Estimates, from a fitted model

For each compound: ML-estimated band gap E_g [electron volts]; ML-estimated formation energy [eV per atom]; ML-estimated Debye temperature [kelvin]; ML-estimated modulus of elasticity [GPa]; ML-estimated thermal conductivity λ [W m⁻¹ K⁻¹]
ScTlCd3Se6 1.50 -0.88 180 47.6 0.69
RbErTe2 2.41 -1.56 170 45.4 1.59
NaAlTe3O8 (P-1) 4.17 -1.72 310 70 1.47
Mo0.02W0.98Se2 1.56 -0.65 230 90 29.1
PdSe2O7 2.22 -0.68 240 37.9 5.1
Ag2Be3S5Tl2 2.08 -0.66 210 46.9 0.77
Nb2CuAsSe10 1.02 -0.48 200 39.8 1.31
Y2MnNiSe6 0.67 -1.30 230 72 1.14
Y2Sn2Se7 1.08 -1.17 210 55 0.93
La5FeMo3O16 0.91 -2.96 390 138 2.12
Rb2SmS2(H2O)2 3.87 -1.53 210 28.8 1.17
Cd3N2 0.41 0.25 280 106 6.5
V4SiSe8 0.36 -0.84 270 82 1.41
WNCl4 2.40 -0.71 140 18.3 1.64
Al0.63Ga0.37P 2.41 -0.69 480 126 27.5
CsTe12Zn4Ga5 1.72 -0.56 180 43.0 1.52
RbLaGaBO5 4.95 -2.85 370 98 2.01
Mo0.08W0.92Se2 1.59 -0.65 240 89 25.7
Lu1.5Yb0.5O3 4.63 -3.90 390 198 5.7
LiLa(CS3)2 3.19 -0.90 260 35.9 1.25
Cs0.2K0.8Gd2Ag3Te5 1.15 -0.98 160 42.4 0.53
BiIO0.48Te0.52 (Pnma) 0.78 -0.62 130 34.4 0.65
Cs3WTe3 1.07 -0.84 110 18.1 0.68
Sn0.8Ge0.2O2 3.82 -1.96 560 265 31.6